film of TiSi2 (021) (Cmcm) on hexagonal K3P (10-10); ML-r²SCAN+rVV10 with HSE06 band edges (remark: this method failed a lab check); φBn: 0.2 eV